In place of calculations or measurements, all entries below give a machine-learned model's estimate of what the named method would yield. Some random noise has been added.

Density functional theory with ML-predicted r²SCAN puts the relaxed work of separation for the Ta(110)/baddeleyite-structured HfO2(001) stack with O at 2.5 atoms per nm² between the layers (remark: not checked against measurements) at 1.8 J m⁻².
The value we adopt for the ML-predicted r²SCAN+rVV10 interfacial work of separation of Cr(110) deposited over 2.4 atoms/nm² of O on TaC(110) (remark: this method has passed no lab check, and failed one on pairs that react) is 4.0 J m⁻².
Next is the interface between Al3Sc(111) and AlF3(01-12) containing 7.6e14 atoms/cm² of P (remark: not checked against measurements), where ML-predicted r²SCAN puts the relaxed film-substrate work of separation at about 0.4 J m⁻².
Here the pair binding energy (> 0 is attractive) for neutral defects for Be at a substitutional site paired with Mn in an interstitial position in α-Ge is given by ML-predicted HSE as 2.1 eV.
If you need the association energy for neutral defects (positive = bound) for the Cu(W)–Au(W) center in tungstenite (S₂W) (P6₃/mmc, no. 194), ML-predicted HSE gives 0.53 eV.
For the Fe-Zn pair (Fe_Ge–Zn_i) in Ge, the binding energy Eb (neutral pair from neutral constituents, positive if bound) at the ML-predicted HSE level of theory is 1.85 eV.
[ML-predicted r²SCAN] The interface segregation energy for the W/Si(110) interface with the Zn-on-Si substitution (remark: an idealized interface) is about -1.09 eV.
In this work, the E<sub>b</sub> (neutral defects, positive means attraction) for Mo on Si's site next to interstitial Co in diamond cubic Si (Fd-3m) at the ML-predicted HSE level is about 1.8 eV.
